Estimated by a model fitted to DFT

tetragonal Sn(110) on a tetragonal W<sub>2</sub>B(211) substrate by ML-predicted r2SCAN+rVV10 -> ideal work of separation 2.79 J/m²
cubic Cu<sub>3</sub>TaSe<sub>4</sub>(100) on a cubic Cu<sub>3</sub>NbS<sub>4</sub>(100) substrate by ML-predicted r2SCAN+rVV10 -> ideal work of separation 1.24 J/m²